Machine-learning estimates, not calculations

Calculations on the Ga–B complex (Ga_{Si}–B_{Si}) in Si (elemental silicon) with estimated HSE06 (remark: shallow levels aren't counted) yield a transition level above valence band (-1/-2) of 0.44 eV.
Calculations on Ta migration by the interstitial mechanism in La2O3 [P-3m1] (hexagonal, charge +1) with ML-HSE06 yield a migration barrier of 1.33 eV.
Calculations on the Ti–As complex (Ti_{In}–As_{In}) in InP (indium monophosphide) with surrogate HSE06 (remark: shallow levels aren't counted) yield a transition level above valence band (+2/+1) of 0.53 eV.
With ML-estimated HSE06, we obtain for the Sn–Li complex (Sn_{Si}–Li_{Si}) in β-trisilicon tetranitride [P6₃/m] a binding energy (positive if they attract) (between neutral defects) of 0.42 eV.